Within ML-r2SCAN meta-GGA, the HfO2/crystalline Mo3Zn interface, interfacial oxygen 2 nm⁻² (remark: a learned potential made the glass) is found to have a unrelaxed work of separation of 2.58 J/m². the Al2O3/IrPd interface, interfacial oxygen 4.5 nm⁻² was studied in ML-r2SCAN meta-GGA (remark: a learned potential made the glass), where its unrelaxed work of separation equals 1.74 J/m². the ZrO2/Hf3Bi interface, interfacial oxygen 2 nm⁻² was studied in ML-r2SCAN meta-GGA (remark: a learned potential made the glass), where its unrelaxed work of separation equals 3.50 J/m². Within ML-r2SCAN meta-GGA, the SiO2/Ni3Ta interface (remark: a learned potential made the glass) is found to have a unrelaxed work of separation of 0.88 J/m². Bi3Sc on amorphous ZrO2 was studied in ML-r2SCAN meta-GGA (remark: a learned potential made the glass), where its unrelaxed work of separation equals 1.49 J/m². Within ML-r2SCAN meta-GGA, Mg on amorphous Al2O3 (remark: a learned potential made the glass) is found to have a unrelaxed work of separation of 1.51 J/m². the HfO2/crystalline Ti3YN4 interface was studied in ML-r2SCAN meta-GGA (remark: a learned potential made the glass), where its unrelaxed work of separation equals 1.99 J/m². the Al2O3/largely disordered La interface was studied in ML-r2SCAN meta-GGA (remark: a learned potential made the glass), where its unrelaxed work of separation equals 3.67 J/m². Within ML-r2SCAN meta-GGA, the ZrO2/crystalline NbZrN2 interface, interfacial oxygen 2 nm⁻² (remark: a learned potential made the glass) is found to have a unrelaxed work of separation of 4.35 J/m². the HfO2/Bi3Cr interface was studied in ML-r2SCAN meta-GGA (remark: a learned potential made the glass), where its unrelaxed work of separation equals 0.31 J/m². Within ML-r2SCAN meta-GGA, the ZrO2/Cr3Mo interface (remark: a learned potential made the glass) is found to have a unrelaxed work of separation of 3.18 J/m². Within ML-r2SCAN meta-GGA, TcTl on amorphous ZrO2 (remark: a learned potential made the glass) is found to have a unrelaxed work of separation of 0.40 J/m².